## Ag (111) on a Sr2TiO4 (001) (K2NiF4 type) substrate
ML-r²SCAN+rVV10 with HSE06 band edges results
n-type Schottky barrier: 1.42 eV

## amorphous Ni56La44 oxide
ML-r²SCAN+rVV10 results
remark: a learned potential made the glass
E: 83 GPa

## amorphous Mg0.73Sr0.27O0.899N0.068
ML-r2SCAN results
remark: a learned potential made the glass
formation energy per atom (ΔE_f): -2.56 eV per atom

## Rb6PdGe2S8 (C2/m)
ML-r²SCAN+rVV10 results
direction-averaged phonon thermal conductivity of the isotopically pure crystal at 300 K from the Boltzmann transport equation with r2SCAN: 0.66 W/m-K